Surrogate-model predictions

## monoclinic HfO2 in P21/c, Ta on Hf's site next to interstitial K
ML-estimated DFT-HSE06 results
Eb (positive if bound) for Fermi level at the conduction band minimum: 0.28 eV

## 4H-silicon carbide in P63mc, manganese-fluorine pair (Mn_i–F_C)
surrogate DFT-HSE06 results
Eb (positive if bound) for neutral defects: 2.58 eV

## monoclinic gallium oxide, iron-carbon pair (Fe_Ga–C_Ga)
ML-predicted DFT-HSE06 results
Eb (positive if bound) for (C_Ga-Fe_Ga)••• from C_Ga•• + Fe_Ga•: -0.16 eV

## monoclinic ZrO2 in P21/c, Ge on Zr's site next to In on Zr's site
estimated DFT-HSE06 results
Eb (positive if bound) for (Ge_Zr-In_Zr)′ from Ge_Zr× + In_Zr′: 0.2 eV

## ordered Hf0.5Zr0.5O2 in Pc, strontium-antimony pair (Sr_Hf–Sb_Zr), chemically ordered alloy
surrogate DFT-HSE06 results
Eb (positive if bound) for Fermi level at the conduction band minimum: -0.28 eV

## α-quartz silica in P3221, tin-arsenic pair (Sn_Si–As_O)
ML-predicted DFT-HSE06 results
Eb (positive if bound) for (As_O-Sn_Si)• from As_O• + Sn_Si×: 1.03 eV

## wurtzite gallium nitride in P63mc, beryllium-vacancy pair (Be_i–V_Ga)
surrogate DFT-HSE06 results
Eb (positive if bound) for neutral defects: 7.86 eV

## α-alumina in R-3c, calcium-beryllium pair (Ca_Al–Be_Al)
ML-predicted DFT-HSE06 results
Eb (positive if bound) for (Be_Al-Ca_Al)′ from Be_Al× + Ca_Al′: 0.65 eV